Nitrogen on the oxygen site in KO₈Ta₃ (space group Pa3̄) was studied in ML-r2SCAN with HSE06 band edges (remark: further charges may be stable), where its (-/0) acceptor level above the valence band equals 1.9 eV.
a-GaTeS (atomic ratio Ga:Te:S = 7:74:19) was studied in ML-r2SCAN with HSE06's shift (remark: a learned potential made the glass; this method failed a lab check), where its predicted Tauc optical gap equals 0.6 eV.
Hf₅Ge₃/Ga₂AsP(110) was studied in ML-r2SCAN with HSE06 band edges (remark: this method failed a lab check), where its n-type SBH equals 0.9 eV.
Within an ML model of a dielectric-dependent hybrid+SOC, LaGaO3/BiGa0.25Sc0.75O3 on BaTiO3(001) (remark: this method failed a lab check) is found to have a ΔEc (BiGa₀.₂₅Sc₀.₇₅O₃ relative to LaGaO₃) of -1.0 eV.
Zn on Mg's site in MgGa2O4 (space group Imma) was studied in ML-r2SCAN with HSE06 band edges (remark: further charges may be stable), where its (-/0) acceptor level above the valence band equals 5.2 eV.
YPt₂/ZnO(0001̄) was studied in ML-r2SCAN, where its interfacial energy per unit area (γ_int) equals -1.9 J/m^2.
Within ML-r2SCAN+rVV10, a two-layer CsHg₅Cl₁₁ slab (remark: this method failed a lab check) is found to have a separation energy per unit area of 0.38 J/m^2.
BiBr₆Tl (space group C2) was studied in ML-r2SCAN+rVV10, where its E_f equals -0.7 eV atom⁻¹.
Within ML-r2SCAN+rVV10, the (112̄1) face of Ag₃BaZn₂ (space group P6/mmm) is found to have a surface energy of 0.9 J/m^2.
B₁₆Cu₆H₁₄MnS₄ (space group P1̄) was studied in ML-r2SCAN+rVV10 and HSE06, where its electronic part of the relative permittivity (εel) equals 4.7.
Na₂O₉Ti₄ (space group C2/m) was studied in ML-GW (G₀W₀@r2SCAN), where its predicted energy gap equals 5.3 eV.
Within ML-r2SCAN, As₃Nb₃O₂₄RhV₃ (space group P2₁/c) is found to have an electron effective mass m* of 2.0 m_e.